{"formula": "AuGa2/Ge (111) interface", "xc": "ML-DFT (r2SCAN)", "areal energy density of the interface [J m-2]": 0.55}
{"formula": "ScPt/AlN (0001) interface", "xc": "ML-DFT (r2SCAN)", "areal energy density of the interface [J m-2]": 1.63}
{"formula": "HfGa2/GaN (0001) interface", "xc": "ML-DFT (r2SCAN)", "areal energy density of the interface [J m-2]": 0.66}
{"formula": "TiRu/CdTe (110) interface", "xc": "ML-DFT (r2SCAN)", "areal energy density of the interface [J m-2]": 1.17}